These notes report only estimates from a machine-learned model of what the named methods would give, not calculations or measurements. Some random noise has been added.

With ML-r2SCAN meta-GGA, the segregation energy (best interface site versus semiconductor bulk, negative values favour pile-up) for an interstitial B atom at the interface of Si(111) with an overlayer of Mo$_3$Si (remark: an idealized interface) is -3.3 eV.
Note on a cluster of two N and two Sb substituted next to a vacancy in diamond-cubic Ge: vacancy-dopant cluster binding energy (amount by which the neutral cluster lies below all its isolated neutral parts) with ML-HSE06 hybrid DFT is 6.5 eV.
Checked the ML-r2SCAN+rVV10 relaxed separation energy per unit area for a film of NiAl(110) on rutile-type MgF$_2$(100) with 3.6e14 Mn atoms per square centimetre at the interface (remark: this method failed a lab check: a work of adhesion's change between two substrates) and got 0.8 J/m².
In this work, the interfacial work of separation for Al-terminated 211 MAX-type V$_2$AlC(0001) coated with Al$_3$Sc(111), with N at 3/4 monolayer coverage at the boundary (remark: not checked against measurements) at the ML-r2SCAN meta-GGA level is about 1.87 J/m².
Here the pair binding energy (positive means attraction) for neutral defects for the (Cl_Ge–Cl_i) defect complex in α-germanium is given by ML-HSE06 hybrid DFT as 2.34 eV.
Going by ML-r2SCAN meta-GGA, the dopant segregation energy for substitutional Sb on the Si site placed at the RhSn-on-Si(111) interface (remark: an idealized interface) should be -1.00 eV.
Property: pairing energy for neutral defects (> 0 is attractive); system: the Fe-Cd pair (Fe_Ge–Cd_Si) in zincblende SiGe (chemically ordered alloy); ML-HSE06 hybrid DFT value: 0.7 eV.
For reference, the ML-r2SCAN meta-GGA solute segregation energy (energy with the dopant at its preferred interface site less that with it in the semiconductor) for an interface between Cr$_3$Si and Si(110) containing S on a host lattice site (remark: an idealized interface) is -2.50 eV.
We report the ML-r2SCAN+rVV10 relaxed work of separation (impurity left on the energetically preferred surface) for Pd(001) on rock salt-type NbN(001) with 9.3 atoms of Ti per square nanometre where the two meet (remark: this method has passed no lab check, and failed one on pairs that react) as 3.5 J/m².
For fluorite-type NiSi$_2$(110) covered first with 7.3e14 O atoms per square centimetre and then with V(110) (remark: this method has passed no lab check, and failed one on pairs that react), the relaxed work of separation (impurity left on the energetically preferred surface) expected from ML-r2SCAN+rVV10 is 1.3 J/m².
What does ML-r2SCAN meta-GGA give for the segregation energy (minimum dopant energy over interface sites minus its energy within the semiconductor) of the Cr_i defect at the Ti$_5$Si$_3$/SiGe(100) interface (remark: an idealized interface)? -3.9 eV.
Checked the ML-r2SCAN meta-GGA interface segregation energy (referenced to the dopant inside the semiconductor, negative if the best interface site attracts it) for interstitial Ti in the interfacial region of LaH$_2$/Si(111) (remark: an idealized interface) and got -0.3 eV.
ML-HSE06 hybrid DFT | a complex of F on a lattice site and Sb on a lattice site in Ge | binding energy (positive if they attract) (between neutral defects) | 0.9 eV
When the defect in Si (silicon) made by adding one Hf atom in an interstitial position to the vacancy-centred Zn4V cluster (remark: all defects neutral) is treated with ML-HSE06 hybrid DFT, the stepwise interstitial binding energy is 2.3 eV.
For an interstitial Cu atom bound to the vacancy-dopant cluster Be3V in diamond cubic Si, the interstitial trapping energy (energy before capture minus energy after, neutral charge states throughout) at the ML-HSE06 hybrid DFT level of theory is about 2.5 eV.
